# Surrogate-model predictions for possibly hypothetical materials (not simulated directly)

compound	symmetry	case	theory	remark	result
Ba1 Cu1 Sb1 Se3	Pbam	(201) face, from the bulk band edges	ML-r2SCAN+rVV10	-	valence band maximum below the vacuum level 4.38 eV
Nb1 Rh3 V2	P4/mmm	(110) face	ML-r2SCAN	-	specific surface energy 2.51 J/m²
Ce1 O8 Ti3	P2	-	ML-r2SCAN	-	electronic contribution to the dielectric constant 6.69
C3 Pd2 V4	P-3m1	-	ML-r2SCAN	-	Drude plasma energy ħΩ_p 3.73 eV
Fm-3m BaF2(110) on P63mc MgTe(11-20)	-	-	ML-r2SCAN+rVV10 with HSE06 band edges	-	VBM of the film relative to the substrate -4.69 eV
P3_121 GeO2 (10-10) grown on P4_2/mnm SnO2 (101)	-	-	ML-r2SCAN+rVV10 with HSE06 band edges	-	VBM of the film relative to the substrate -0.80 eV
Na2TiO2S	Cmcm	-	ML-HSE06	-	electronic contribution to the dielectric constant 3.60
Ag3 Rb1 Se2	C2/m	-	ML-r2SCAN	-	effective mass of electrons 0.171 m_0
junction between GaAs1−xSbx (x = 0.375) and In0.8125Al0.1875As0.875Sb0.125 grown on InAs(001)	-	-	ML-HSE06 with spin–orbit coupling	this method failed a lab check	VBM of the first layer relative to the second layer 0.42 eV
Ba2ZnGa6O12	P-1	-	ML-r2SCAN	-	B0 90 GPa
palladium(II) selenite (PdSeO3)	P2_1/m	fluorine replacing oxygen (F_O)	ML-r2SCAN+rVV10 with HSE06 band edges	further charges may be stable	charge-state transition level (+/0) referenced to the VBM 1.20 eV
Zn4Br3Sn3N2	Cmmm	-	ML-HSE06	-	predicted energy gap 0.00 eV